Within ML-r2SCAN, a niobium trialuminide/amorphous alumina gate stack (remark: a learned potential made the glass) is found to have an ideal work of separation with unrelaxed surfaces of 1.51 J/m^2. Within ML-r2SCAN, a Cu₃Ta/amorphous zirconia gate stack, with 7 O/nm² at the interface (remark: a learned potential made the glass) is found to have an ideal work of separation with unrelaxed surfaces of 3.10 J/m^2. Within ML-r2SCAN, AuTl on amorphous Al2O3 (remark: a learned potential made the glass) is found to have an ideal work of separation with unrelaxed surfaces of 0.31 J/m^2. MoV on amorphous Al2O3 was studied in ML-r2SCAN (remark: a learned potential made the glass), where its ideal work of separation with unrelaxed surfaces equals 2.54 J/m^2. a BaY/amorphous hafnium oxide gate stack, with 7 O/nm² at the interface was studied in ML-r2SCAN (remark: a learned potential made the glass), where its ideal work of separation with unrelaxed surfaces equals 3.09 J/m^2. Within ML-r2SCAN, a crystalline Ti₃HfC₄/amorphous hafnium oxide gate stack, with 7 O/nm² at the interface (remark: a learned potential made the glass) is found to have an ideal work of separation with unrelaxed surfaces of 3.18 J/m^2. a crystalline TiWN₂/amorphous hafnium oxide gate stack, with 4.5 O/nm² at the interface was studied in ML-r2SCAN (remark: a learned potential made the glass), where its ideal work of separation with unrelaxed surfaces equals 4.66 J/m^2. Within ML-r2SCAN, a Cu₃Ga/amorphous hafnium oxide gate stack, with 7 O/nm² at the interface (remark: a learned potential made the glass) is found to have an ideal work of separation with unrelaxed surfaces of 3.29 J/m^2.